Ir2Nb2Hf (space group Cmcm, No. 63) by ML-r²SCAN -> resistivity times mean free path 11.0 ×10⁻¹⁶ Ω m²
KSmO2 (space group P21/c), at 300 K by ML-r²SCAN -> median lifetime (heat carriers) 8.6 ps
CdLa4CaSe8 (space group Fd-3m, No. 227) by ML-r2SCAN+rVV10 -> volume 32.6 Å³ per atom
Se0.75Si0.16As0.09 glass by ML-r2SCAN+rVV10 (remark: a learned potential made the glass) -> mean coordination 2.4
BaHfAl2O6 (space group C222_1, No. 20) by ML-r²SCAN -> elastic constant (C33) 203 GPa
Al2Zr20Er3 (space group P-6m2, No. 187) by ML-r²SCAN -> reflectance (550 nm) 58.2 %
ZrGeC2 (space group Immm, No. 71) by ML-r2SCAN+rVV10 -> Young's modulus 339 GPa
interface of Ga0.75In0.25Sb with In0.625Al0.375As0.875Sb0.125 on InP(110) by ML-HSE06 + SOC -> estimated first layer's gap 0.339 eV
Rh6Co2Zn5Be24Mg (space group P4mm, No. 99) by ML-r²SCAN -> resistivity times mean free path along best axis 17.9 ×10⁻¹⁶ Ω m²
RhPt2Sb (space group Cmmm, No. 65) by ML-r²SCAN -> interband ε2 (1 eV) 27.2
Al3PtNi2 (space group P-3m1, No. 164) by ML-r²SCAN -> width of hyperbolic range 0.000 eV
Nb2AuAgSe4 (space group P-3m1, No. 164) by ML-r²SCAN -> resistivity times mean free path 164 ×10⁻¹⁶ Ω m²
RaSr2S3 (space group P-3m1) by ML-r2SCAN+rVV10 -> bulk over shear modulus 1.62
Zn2Au6Ca (space group P6/mmm, No. 191) by ML-r²SCAN -> wavelength (dip in reflectance) 540 nm
cubic V2HfO7 (space group Pa-3, No. 205), chlorine on the oxygen site (Cl_O) by ML-r2SCAN with HSE06 band edges (remark: further charges may be stable) -> transition level below conduction band (+1/0) 1.16 eV
Li2K2GeO4 (space group P-1, No. 2) by ML-r²SCAN -> isochoric specific heat at 298 K 0.781 J/(g K)